Cs<sub>3</sub>Ca<sub>2</sub>CdF<sub>9</sub> [No. 164]; ML-r²SCAN; mean electron mass: 0.57 m_e